| compound | symmetry | system | theory | remark | result |
|---|---|---|---|---|---|
| interface between rhodium(001) and titanium monosilicide (001) | - | - | ML-r²SCAN+rVV10 | this method failed a lab check | work of separation W_sep 5.1 J/m² |
| Ge8In39Te53 glass | - | - | ML-r²SCAN+rVV10 | a learned potential made the glass | ΔE_form -0.2 eV atom⁻¹ |
| monoclinic ordered Mg0.75Zn0.25O | Cm, #8 | H interstitial defect (H_i) | an ML model of the study of a defect (r²SCAN, against HSE06's band edges) | further charges may be stable | defect formation energy at mid-gap under the most favorable growth conditions 0.9 eV |
| rhombohedral LaPaC2 | R-3m, #166 | - | ML-r²SCAN | - | plasma frequency ωp 2.5 eV |